{"formula": "KRbNa2Pd2F12", "sg": "P-4", "xc": "ML-r2SCAN+SOC", "band gap Eg including spin-orbit coupling (r2SCAN) [eV]": 2.5}
{"formula": "triclinic RbY2CuS4", "sg": "P-1", "xc": "ML-r2SCAN+SOC", "band gap Eg including spin-orbit coupling (r2SCAN) [eV]": 1.5}
{"formula": "triclinic C11H17N5Se2", "sg": "P-1", "xc": "ML-r2SCAN+SOC", "band gap Eg including spin-orbit coupling (r2SCAN) [eV]": 2.5}
{"formula": "triclinic C16H15Cl2NO2S", "sg": "P-1", "xc": "ML-r2SCAN+SOC", "band gap Eg including spin-orbit coupling (r2SCAN) [eV]": 3.6}
{"formula": "CsKZnF4", "sg": "I4mm", "xc": "ML-r2SCAN+SOC", "band gap Eg including spin-orbit coupling (r2SCAN) [eV]": 5.2}
{"formula": "LuY7S12", "sg": "Pm", "xc": "ML-r2SCAN+SOC", "band gap Eg including spin-orbit coupling (r2SCAN) [eV]": 1.6}
{"formula": "orthorhombic Ba3ScSb3", "sg": "Cmce", "xc": "ML-r2SCAN+SOC", "band gap Eg including spin-orbit coupling (r2SCAN) [eV]": 1.0}
{"formula": "orthorhombic Na2CaBr4", "sg": "Imma", "xc": "ML-r2SCAN+SOC", "band gap Eg including spin-orbit coupling (r2SCAN) [eV]": 5.0}
{"formula": "trigonal RbLa(TeO4)2", "sg": "P-3", "xc": "ML-r2SCAN+SOC", "band gap Eg including spin-orbit coupling (r2SCAN) [eV]": 3.5}
{"formula": "orthorhombic Ge2H6MgCl2N10", "sg": "Cmmm", "xc": "ML-r2SCAN+SOC", "band gap Eg including spin-orbit coupling (r2SCAN) [eV]": 3.7}
{"formula": "Ca7TeCl12", "sg": "R-3", "xc": "ML-r2SCAN+SOC", "band gap Eg including spin-orbit coupling (r2SCAN) [eV]": 4.3}
{"formula": "monoclinic CuYTe2", "sg": "C2/m", "xc": "ML-r2SCAN+SOC", "band gap Eg including spin-orbit coupling (r2SCAN) [eV]": 0.5}
{"formula": "trigonal RbCaYCl6", "sg": "P-31c", "xc": "ML-r2SCAN+SOC", "band gap Eg including spin-orbit coupling (r2SCAN) [eV]": 5.9}
{"formula": "CdGeCl2Se", "sg": "Cmcm", "xc": "ML-r2SCAN+SOC", "band gap Eg including spin-orbit coupling (r2SCAN) [eV]": 2.4}
{"formula": "monoclinic yttrium thiophosphate", "sg": "P21/c", "xc": "ML-r2SCAN+SOC", "band gap Eg including spin-orbit coupling (r2SCAN) [eV]": 2.5}
{"formula": "KMo2RuO8", "sg": "P-1", "xc": "ML-r2SCAN+SOC", "band gap Eg including spin-orbit coupling (r2SCAN) [eV]": 0.5}
{"formula": "orthorhombic AlNO2Cl4", "sg": "Pnma", "xc": "ML-r2SCAN+SOC", "band gap Eg including spin-orbit coupling (r2SCAN) [eV]": 2.9}
{"formula": "monoclinic C14Y8Cu2N6O", "sg": "C2/c", "xc": "ML-r2SCAN+SOC", "band gap Eg including spin-orbit coupling (r2SCAN) [eV]": 1.4}
{"formula": "monoclinic Rb2PaF7", "sg": "C2/c", "xc": "ML-r2SCAN+SOC", "band gap Eg including spin-orbit coupling (r2SCAN) [eV]": 4.4}
{"formula": "monoclinic Pr2YLuI4O13", "sg": "Pc", "xc": "ML-r2SCAN+SOC", "remark": "4f levels left out", "band gap Eg including spin-orbit coupling (r2SCAN) [eV]": 2.3}
{"formula": "monoclinic K3CuP2S7", "sg": "P21/c", "xc": "ML-r2SCAN+SOC", "band gap Eg including spin-orbit coupling (r2SCAN) [eV]": 2.4}
{"formula": "CaBeF4", "sg": "I41/amd", "xc": "ML-r2SCAN+SOC", "band gap Eg including spin-orbit coupling (r2SCAN) [eV]": 8.4}
{"formula": "CdMgO2", "sg": "Cm", "xc": "ML-r2SCAN+SOC", "band gap Eg including spin-orbit coupling (r2SCAN) [eV]": 1.4}
{"formula": "triclinic C18H30Na6N4O18S2", "sg": "P-1", "xc": "ML-r2SCAN+SOC", "band gap Eg including spin-orbit coupling (r2SCAN) [eV]": 3.3}
{"formula": "Hg3AsS4Br", "sg": "P63mc", "xc": "ML-r2SCAN+SOC", "band gap Eg including spin-orbit coupling (r2SCAN) [eV]": 1.8}
{"formula": "orthorhombic Be6BPO4N4", "sg": "Pmn21", "xc": "ML-r2SCAN+SOC", "band gap Eg including spin-orbit coupling (r2SCAN) [eV]": 5.9}
{"formula": "ZnBi2Se4", "sg": "Fd-3m", "xc": "ML-r2SCAN+SOC", "band gap Eg including spin-orbit coupling (r2SCAN) [eV]": 0.3}
{"formula": "orthorhombic La10H14Br2O6S2", "sg": "Pnma", "xc": "ML-r2SCAN+SOC", "band gap Eg including spin-orbit coupling (r2SCAN) [eV]": 1.5}
{"formula": "S14H28N2O12Zn", "sg": "P-1", "xc": "ML-r2SCAN+SOC", "band gap Eg including spin-orbit coupling (r2SCAN) [eV]": 3.5}
{"formula": "rhombohedral Ra3Mo2O9", "sg": "R-3c", "xc": "ML-r2SCAN+SOC", "band gap Eg including spin-orbit coupling (r2SCAN) [eV]": 3.2}
{"formula": "rhombohedral Nb3As(PO4)6", "sg": "R3", "xc": "ML-r2SCAN+SOC", "band gap Eg including spin-orbit coupling (r2SCAN) [eV]": 2.4}
{"formula": "rhombohedral Al2Tl2In2Te8Pb", "sg": "R3m", "xc": "ML-r2SCAN+SOC", "band gap Eg including spin-orbit coupling (r2SCAN) [eV]": 0.7}